Q: What does ML-r2SCAN on a learned potential's paths give for Cu vacancy migration in Cu2O8Ti3 [P4332] (ion charge: 2, path: the easiest)?
A: The migration barrier is 1.0 eV.

Task: estimate the ML-r2SCAN on a learned potential's paths result for Cl_i diffusion in Ba2Cl2Mn2OSe2 [I4/mmm] (ion charge: -1, path: the easiest).
Answer: migration barrier 0.3 eV

Task: estimate the ML-r2SCAN on a learned potential's paths result for Cu migration by the interstitial mechanism in CuZn [Pm-3m] (path: the easiest).
Answer: migration barrier 0.1 eV

Q: What does ML-r2SCAN on a learned potential's paths give for La vacancy migration in GaIrLa3 [C2/m] (path: the easiest)?
A: The migration barrier is 0.6 eV.

Task: estimate the ML-r2SCAN on a learned potential's paths result for O vacancy migration in Mo7O24W [R3] (ion charge: -2, path: the easiest).
Answer: migration barrier 0.9 eV

Q: What does ML-r2SCAN on a learned potential's paths give for Ba vacancy migration in BaS9Ti4 [Pmmn] (ion charge: 2, path: the easiest)?
A: The migration barrier is 1.3 eV.

Q: What does ML-r2SCAN on a learned potential's paths give for S migration by the vacancy mechanism in Al3GeSeS [P3m1] (path: the easiest)?
A: The migration barrier is 2.0 eV.

Task: estimate the ML-r2SCAN+rVV10 on a learned potential's paths result for Nb vacancy migration in La2NbO5 [P4mm] (path: the easiest).
Answer: migration barrier 2.3 eV

Q: What does ML-r2SCAN on a learned potential's paths give for B vacancy migration in Al4B6Ru3Sn4Y8 [P3m1] (path: the easiest)?
A: The migration barrier is 2.6 eV.

Task: estimate the ML-HSE06 on a learned potential's paths result for Rb_i diffusion in Ge2PdRb2S6 [Immm] (ion charge: 3, path: the easiest).
Answer: migration barrier 0.4 eV

Q: What does ML-HSE06 on a learned potential's paths give for Cl_i diffusion in BeCl3H4N [P1] (ion charge: -1, path: the easiest)?
A: The migration barrier is 0.2 eV.

Q: What does ML-r2SCAN on a learned potential's paths give for O vacancy migration in C8La10O3 [P6/mmm] (path: the easiest)?
A: The migration barrier is 2.0 eV.

Task: estimate the ML-HSE06 on a learned potential's paths result for Tl vacancy migration in SSe2Tl2 [R-3m] (ion charge: 3, path: the easiest).
Answer: migration barrier 0.5 eV

Task: estimate the ML-r2SCAN on a learned potential's paths result for Ge_i diffusion in Ge10Ir2Mo10Ni3 [Pmmm] (path: the easiest).
Answer: migration barrier 0.7 eV

Task: estimate the ML-r2SCAN on a learned potential's paths result for Zn vacancy migration in InLaO14Tl2Zn8 [P63/mmc] (ion charge: 2, path: the easiest).
Answer: migration barrier 1.2 eV

Q: What does ML-r2SCAN on a learned potential's paths give for O vacancy migration in CeO6Th2 [P-3m1] (ion charge: 1, path: the easiest)?
A: The migration barrier is 0.7 eV.

Task: estimate the ML-r2SCAN on a learned potential's paths result for Al migration by the vacancy mechanism in Y2MgAg4Al3 [P-4m2] (path: the easiest).
Answer: migration barrier 1.0 eV

Q: What does ML-r2SCAN+rVV10 on a learned potential's paths give for Cs migration by the vacancy mechanism in Cs2Se3 [Cmc21] (charge: 1, path: the easiest)?
A: The migration barrier is 0.4 eV.

Task: estimate the ML-r2SCAN on a learned potential's paths result for Te_i diffusion in Ac6GeTe5 [P-3m1] (path: the easiest).
Answer: migration barrier 0.7 eV

Q: What does ML-r2SCAN on a learned potential's paths give for Zn_i diffusion in GeN4SiZn2 [I-4] (ion charge: 2, path: the easiest)?
A: The migration barrier is 0.6 eV.

Task: estimate the ML-r2SCAN on a learned potential's paths result for Tl vacancy migration in CsO3SeTl [P-3m1] (ion charge: 2, path: the easiest).
Answer: migration barrier 0.7 eV

Q: What does ML-HSE06 on a learned potential's paths give for Sr vacancy migration in CsO5Sr2Ta [Immm] (ion charge: 3, path: the easiest)?
A: The migration barrier is 1.3 eV.

Task: estimate the ML-r2SCAN on a learned potential's paths result for Y_i diffusion in BiTe2ThY [R3m] (ion charge: 1, path: the easiest).
Answer: migration barrier 1.3 eV

Q: What does ML-r2SCAN on a learned potential's paths give for Al migration by the interstitial mechanism in BaLa2Al9 [P6/mmm] (path: the easiest)?
A: The migration barrier is 0.6 eV.

Q: What does ML-HSE06 on a learned potential's paths give for Cu vacancy migration in Cu2MgS4Si [Pmn21] (ion charge: 1, path: the easiest)?
A: The migration barrier is 0.8 eV.

Q: What does ML-r2SCAN on a learned potential's paths give for Al_i diffusion in AlSbV2 [P63/mmc] (path: the easiest)?
A: The migration barrier is 0.5 eV.

Q: What does ML-r2SCAN on a learned potential's paths give for Zn vacancy migration in NiZn2 [Fddd] (path: the easiest)?
A: The migration barrier is 0.4 eV.

Task: estimate the ML-r2SCAN on a learned potential's paths result for As vacancy migration in As2Mo3 [R-3m] (path: the easiest).
Answer: migration barrier 1.4 eV

Task: estimate the ML-r2SCAN on a learned potential's paths result for N_i diffusion in Ba3GeN [Pm-3m] (path: the easiest).
Answer: migration barrier 0.8 eV

Task: estimate the ML-HSE06 on a learned potential's paths result for Sc vacancy migration in S3Sc2 [Pbcn] (ion charge: 3, path: the easiest).
Answer: migration barrier 1.2 eV

Task: estimate the ML-HSE06 on a learned potential's paths result for O vacancy migration in O4ScTa [C2/m] (ion charge: -2, path: the easiest).
Answer: migration barrier 0.7 eV

Task: estimate the ML-r2SCAN+U on a learned potential's paths result for O migration by the vacancy mechanism in Ga2O3 [R-3c] (charge: -2, path: the easiest).
Answer: migration barrier 1.5 eV